Estimated by a model fitted to DFT

Crystal & Method & Remark & Work of separation [J/m²] \\
\hline
ZrSi(001)/hexagonal ZnS(10$\bar{1}$0) & estimated r2SCAN+rVV10 & this method failed a lab check: work of separation & 1.21 \\
K(100)/Ca$_2$ZnN$_2$(001) & estimated r2SCAN+rVV10 & this method failed a lab check: work of separation & 0.39 \\
VN(100)/SrP(10$\bar{1}$0) & estimated r2SCAN+rVV10 & this method failed a lab check: work of separation & 1.17 \\
LiF(100)/SrS(100) & estimated r2SCAN+rVV10 & - & 0.39 \\
Zn(0001)/MoB(110) (α-MoB structure) & estimated r2SCAN+rVV10 & this method has passed no lab check, and failed one on pairs that react & 2.46 \\
Pm-3n V3Ge(111) on I41md NbP(001) & estimated r2SCAN+rVV10 & - & 4.82 \\
Ibam Ti6Ge5(110) on P-31c Ti3O(10-10) & estimated r2SCAN+rVV10 & - & 3.55 \\
Fm-3m LaH2(111) on P63/mcm Sc5Si3(0001) & estimated r2SCAN+rVV10 & - & 1.61 \\
Zr$_3$AlN(021)/BaS$_3$(001) & estimated r2SCAN+rVV10 & this method failed a lab check: work of separation & 3.36 \\
CoSn(10$\bar{1}$0)/GaSb(111)B & estimated r2SCAN+rVV10 & this method failed a lab check: work of separation & 1.66 \\
LuS(100)/Zr$_3$Si(110) & estimated r2SCAN+rVV10 & - & 2.51 \\
YNi$_2$(100)/CaO$_2$H$_2$(0001) & estimated r2SCAN+rVV10 & this method failed a lab check: work of separation & 1.07 \\